Estimates for ideal, clean interfaces

Q: What does ML-r²SCAN+rVV10 give for Al(110) on WC(10-10)?
A: The ideal work of separation is 3.3 J m⁻².

Task: estimate the ML-r²SCAN+rVV10 result for TaO2(100) on TaB(010).
Answer: ideal work of separation 3.12 J m⁻²

Q: What does ML-r²SCAN+rVV10 give for Ag(111) on VTc(110)?
A: The ideal work of separation is 2.94 J m⁻².

Task: estimate the ML-r²SCAN+rVV10 result for MoP(10-11) on YNiSb(110) (remark: this method failed a lab check: work of separation).
Answer: ideal work of separation 2.66 J m⁻²

Task: estimate the ML-r²SCAN+rVV10 result for Pt2B(10-10) on SrS(100) (remark: this method failed a lab check: work of separation).
Answer: ideal work of separation 1.06 J m⁻²

Q: What does ML-r²SCAN+rVV10 give for Ag(111) on ScAlN2(100) [wurtzite (11-20)] (remark: this method failed a lab check: work of separation)?
A: The ideal work of separation is 1.21 J m⁻².

Q: What does ML-r²SCAN+rVV10 give for P-3m1 Ni2In3(0001) on Pm-3m MgPd(100)?
A: The ideal work of separation is 2.83 J m⁻².

Task: estimate the ML-r²SCAN+rVV10 result for NbPd3(001) on TmTl(110).
Answer: ideal work of separation 3.25 J m⁻²

Q: What does ML-r²SCAN+rVV10 give for Hf3Ge2(110) on TaB2(10-12)?
A: The ideal work of separation is 4.14 J m⁻².

Q: What does ML-r²SCAN+rVV10 give for Co(0001) on MgWO4(−111) (wolframite structure) (remark: this method failed a lab check: a work of adhesion's change between two substrates)?
A: The ideal work of separation is 1.01 J m⁻².

Task: estimate the ML-r²SCAN+rVV10 result for CuGaSe2(110) on AgLaOS(001).
Answer: ideal work of separation 0.91 J m⁻²

Q: What does ML-r²SCAN+rVV10 give for NbAs(001) on TiAl(001)?
A: The ideal work of separation is 4.21 J m⁻².